Values estimated by a neural network for possibly hypothetical materials.

ML-r2SCAN gives melt-quenched amorphous 55.1Ta2O5-22.4Bi2O3-9.3Nb2O5-13.1TiO2 (mol%) (remark: a learned potential made the glass) a static dielectric constant of 22.8. ML-r2SCAN predicts that melt-quenched amorphous Si16B66N4H14 (2.358 g/cm3) (remark: a learned potential made the glass) has a static dielectric constant of 16.7. ML-r2SCAN predicts that melt-quenched amorphous 76.3TiO2-20.6SiO2-3.1Al2O3 (mol%) (remark: a learned potential made the glass) has a static dielectric constant of 18.8. ML-r2SCAN predicts that melt-quenched amorphous Hf0.52Al0.25Si0.23O1.711N0.109 (remark: a learned potential made the glass) has a static dielectric constant of 12.6. ML-r2SCAN predicts that melt-quenched amorphous 66.3TiO2-16.3Ta2O5-10.5PbO-7SiO2 (mol%) (remark: a learned potential made the glass) has a static dielectric constant of 23.7. ML-r2SCAN predicts that melt-quenched amorphous 55B2O3-45Ta2O5 (mol%) (remark: a learned potential made the glass) has a static dielectric constant of 10.1. ML-r2SCAN gives melt-quenched amorphous 18In2O3-34.7SnO2-32ZnO-15.3Ga2O3 (mol%) (remark: a learned potential made the glass) a static dielectric constant of 14.4. ML-r2SCAN gives amorphous Ga58In31Sn11 oxide (remark: a learned potential made the glass) a static dielectric constant of 13.4. ML-r2SCAN gives melt-quenched amorphous 51.3Ta2O5-19.7Nb2O5-29.1BaO (mol%) (remark: a learned potential made the glass) a static dielectric constant of 18.5. ML-r2SCAN predicts that melt-quenched amorphous Sr0.67Si0.33O0.532N0.532 (remark: a learned potential made the glass) has a static dielectric constant of 13.8. ML-r2SCAN predicts that melt-quenched amorphous Zr0.52Y0.48O0.955N0.537 (remark: a learned potential made the glass) has a static dielectric constant of 23.9. ML-r2SCAN predicts that melt-quenched amorphous 71.8SiO2-16Na2O-12.2B2O3 (mol%) (remark: a learned potential made the glass) has a static dielectric constant of 4.90. ML-r2SCAN predicts that melt-quenched amorphous Y0.53Ba0.47O0.518N0.498 (remark: a learned potential made the glass) has a static dielectric constant of 20.0. ML-r2SCAN predicts that melt-quenched amorphous In0.52Si0.48O0.799N0.628 (remark: a learned potential made the glass) has a static dielectric constant of 13.3. ML-r2SCAN gives amorphous La60Si40 oxynitride with 25% N (remark: a learned potential made the glass) a static dielectric constant of 19.2. ML-r2SCAN gives amorphous Si76B15Ge9 oxide (remark: a learned potential made the glass) a static dielectric constant of 3.84.